trigonal Al3Cu2Au (P-3m1) was studied in ML-r²SCAN, where its 700–1350 nm absorption cross section per volume of a sphere in water in the small-particle limit equals 3.0 μm²/μm³.
Within ML-r²SCAN, monoclinic Ba2Sc3Sn4 (P2_1/c) is found to have a 700–1350 nm absorption cross section per volume of a sphere in water in the small-particle limit of 4.3 μm²/μm³.
Within ML-r²SCAN, tetragonal Ca4CuP4Ir2Pd4 (P-4m2) is found to have a 700–1350 nm absorption cross section per volume of a sphere in water in the small-particle limit of 6.9 μm²/μm³.
hexagonal YbCaGe (P-62m) was studied in ML-r²SCAN, where its 700–1350 nm absorption cross section per volume of a sphere in water in the small-particle limit equals 3.0 μm²/μm³.
Y9Mg9Al3Cu5Pd7 (P-6) was studied in ML-r²SCAN, where its 700–1350 nm absorption cross section per volume of a sphere in water in the small-particle limit equals 5.1 μm²/μm³.
SrZn11Ga (C2/m) was studied in ML-r²SCAN, where its 700–1350 nm absorption cross section per volume of a sphere in water in the small-particle limit equals 2.3 μm²/μm³.
tetragonal SrWMnP2 (I-4m2) was studied in ML-r²SCAN, where its 700–1350 nm absorption cross section per volume of a sphere in water in the small-particle limit equals 7.0 μm²/μm³.
orthorhombic YNi2Al10 (Cmcm) was studied in ML-r²SCAN, where its 700–1350 nm absorption cross section per volume of a sphere in water in the small-particle limit equals 2.9 μm²/μm³.
Hf2ZnIn (Fm-3m) was studied in ML-r²SCAN, where its 700–1350 nm absorption cross section per volume of a sphere in water in the small-particle limit equals 5.7 μm²/μm³.
tetragonal La2AuGa3Al4 (P-4m2) was studied in ML-r²SCAN, where its 700–1350 nm absorption cross section per volume of a sphere in water in the small-particle limit equals 3.9 μm²/μm³.
Within ML-r²SCAN, orthorhombic Ba4Ge2Bi6Ir2Pd7 (Cmc2_1) is found to have a 700–1350 nm absorption cross section per volume of a sphere in water in the small-particle limit of 6.7 μm²/μm³.
Within ML-r2SCAN+rVV10, Li3La12AuSe8 (P63/mmc) is found to have a 700–1350 nm absorption cross section per volume of a sphere in water in the small-particle limit of 10 μm²/μm³.
Within ML-r²SCAN, tetragonal YRhPd2B (P4/mmm) is found to have a 700–1350 nm absorption cross section per volume of a sphere in water in the small-particle limit of 5.6 μm²/μm³.
Within ML-r²SCAN, tetragonal Ca2Pd4SiSn3 (P-4m2) is found to have a 700–1350 nm absorption cross section per volume of a sphere in water in the small-particle limit of 4.0 μm²/μm³.
Y3Ba4Sn2 (Cm) was studied in ML-r²SCAN, where its 700–1350 nm absorption cross section per volume of a sphere in water in the small-particle limit equals 6.3 μm²/μm³.
orthorhombic Ti6Ge5Sb10Rh3Au3 (C222) was studied in ML-r2SCAN+rVV10, where its 700–1350 nm absorption cross section per volume of a sphere in water in the small-particle limit equals 3.9 μm²/μm³.
tetragonal Tl4Sn5 (I4/mmm) was studied in ML-r²SCAN, where its 700–1350 nm absorption cross section per volume of a sphere in water in the small-particle limit equals 1.8 μm²/μm³.
Within ML-r²SCAN, Ta3Rh2F3 (P3m1) is found to have a 700–1350 nm absorption cross section per volume of a sphere in water in the small-particle limit of 4.6 μm²/μm³.
La5ZrSb6 (C2/m) was studied in ML-r2SCAN+rVV10, where its 700–1350 nm absorption cross section per volume of a sphere in water in the small-particle limit equals 4.2 μm²/μm³.
Within ML-r²SCAN, Ti4SiN3 (P63/mmc) is found to have a 700–1350 nm absorption cross section per volume of a sphere in water in the small-particle limit of 3.6 μm²/μm³.
LaRhCuSi2 (I-4m2) was studied in ML-r²SCAN, where its 700–1350 nm absorption cross section per volume of a sphere in water in the small-particle limit equals 7.4 μm²/μm³.
Within ML-r²SCAN, hexagonal Hf6ZnIn2 (P-62m) is found to have a 700–1350 nm absorption cross section per volume of a sphere in water in the small-particle limit of 5.3 μm²/μm³.
La2HfAg4Si3 (P-4m2) was studied in ML-r²SCAN, where its 700–1350 nm absorption cross section per volume of a sphere in water in the small-particle limit equals 5.9 μm²/μm³.
Within ML-r²SCAN, monoclinic IrMg4Ga (C2/c) is found to have a 700–1350 nm absorption cross section per volume of a sphere in water in the small-particle limit of 4.3 μm²/μm³.